Estimated by a model fitted to DFT

ML-estimated hybrid DFT (HSE06) predicts that Li on Hf's site next to interstitial O in monoclinic HfO2 in P21/c has a binding energy (positive if they attract) (Li_Hf(-3) + O_i(0) → Li_Hf–O_i(-3)) of 0.8 eV.